Surrogate-model predictions

* TiAl3(101) (I4/mmm) on BaSe(100) (Fm-3m): ML-predicted r2SCAN+rVV10 (remark: this method failed a lab check: work of separation) work per unit area to separate the interface into two free surfaces 0.92 J m-2
* LiPb(01-12) (R-3m) on WC(11-20) (P-6m2): ML-predicted r2SCAN+rVV10 work per unit area to separate the interface into two free surfaces 2.37 J m-2
* Ti3AlN(110) (Pm-3m) on CuAlTe2(110) (I-42d): ML-predicted r2SCAN+rVV10 (remark: this method failed a lab check: work of separation) work per unit area to separate the interface into two free surfaces 2.74 J m-2
* Ba2ZnO3(001) (C2/c) on MgGeP2(001) (I-42d): ML-predicted r2SCAN+rVV10 work per unit area to separate the interface into two free surfaces 1.44 J m-2
* HfB12(110) (Fm-3m) on ZrSiSe(001) (P4/nmm): ML-predicted r2SCAN+rVV10 work per unit area to separate the interface into two free surfaces 1.12 J m-2
* YNi2(111) (Fd-3m) on MnTiO3(0001) (R-3): ML-predicted r2SCAN+rVV10 (remark: this method failed a lab check: work of separation) work per unit area to separate the interface into two free surfaces 3 J m-2
* InN(0001)B (P63mc) on RbI(100) (Fm-3m): ML-predicted r2SCAN+rVV10 work per unit area to separate the interface into two free surfaces 0.57 J m-2
* Pm-3m LaZn(110) on Pca21 ZrO2(110): ML-predicted r2SCAN+rVV10 (remark: this method failed a lab check: work of separation) work per unit area to separate the interface into two free surfaces 2.68 J m-2
* Hf3Ge2(110) (P4/mbm) on RbDyO2(10-14) (R-3m): ML-predicted r2SCAN+rVV10 (remark: this method failed a lab check: work of separation) work per unit area to separate the interface into two free surfaces 1.7 J m-2
* Os(0001) on LaPO4(001) (monazite structure): ML-predicted r2SCAN+rVV10 (remark: this method failed a lab check: a work of adhesion's change between two substrates) reversible work per unit area to separate the interface into two free surfaces 1.01 J m-2
* Cu(100) (Fm-3m) on MoS2(0001) (P63/mmc): ML-predicted r2SCAN+rVV10 (remark: this method failed a lab check: work of separation) work per unit area to separate the interface into two free surfaces 1.11 J m-2
* Pnma SrHfO3(001) on Imma BaPbO3(001): ML-predicted r2SCAN+rVV10 work per unit area to separate the interface into two free surfaces 2.77 J m-2
* R-3m CsICl2(10-11) on P4/nmm TmOI(001): ML-predicted r2SCAN+rVV10 work per unit area to separate the interface into two free surfaces 0.15 J m-2
* K(110) on top of SnO2(100) (rutile structure): ML-predicted r2SCAN+rVV10 (remark: this method failed a lab check: a work of adhesion's change between two substrates) reversible work per unit area to separate the interface into two free surfaces 1.44 J m-2
* Cd(0001) (P63/mmc) on Pd5B2(201) (C2/c): ML-predicted r2SCAN+rVV10 work per unit area to separate the interface into two free surfaces 2.45 J m-2
* TiH2(112) (I4/mmm) on NbC(100) (Fm-3m): ML-predicted r2SCAN+rVV10 work per unit area to separate the interface into two free surfaces 2.16 J m-2
* Ti3SiC2(0001) (P63/mmc) on Tm2O2S(0001) (P-3m1): ML-predicted r2SCAN+rVV10 (remark: this method failed a lab check: work of separation) work per unit area to separate the interface into two free surfaces 2.71 J m-2
* Pnma SnSe(100) on Pnma BaH2(001): ML-predicted r2SCAN+rVV10 work per unit area to separate the interface into two free surfaces 0.55 J m-2
* Mo2GaC(10-10) (P63/mmc) on Co2MnSn(110) (Fm-3m): ML-predicted r2SCAN+rVV10 work per unit area to separate the interface into two free surfaces 2.38 J m-2
* Co2Al9(101) (P21/c) on CrSb(0001) (P63/mmc): ML-predicted r2SCAN+rVV10 work per unit area to separate the interface into two free surfaces 2.19 J m-2
* NiSi3P4(100) (I-42m) on BN(0001) (P63/mmc): ML-predicted r2SCAN+rVV10 work per unit area to separate the interface into two free surfaces 0.24 J m-2
* Hf(10-11) (P63/mmc) on ZnGeAs2(100) (I-42d): ML-predicted r2SCAN+rVV10 (remark: this method failed a lab check: work of separation) work per unit area to separate the interface into two free surfaces 3.03 J m-2
* As2Te3(100) (C2/m) on MgBr2(0001) (P-3m1): ML-predicted r2SCAN+rVV10 work per unit area to separate the interface into two free surfaces 0.17 J m-2
* P-6m2 WN(0001) on I4/mcm Ta2Si(112): ML-predicted r2SCAN+rVV10 work per unit area to separate the interface into two free surfaces 5.96 J m-2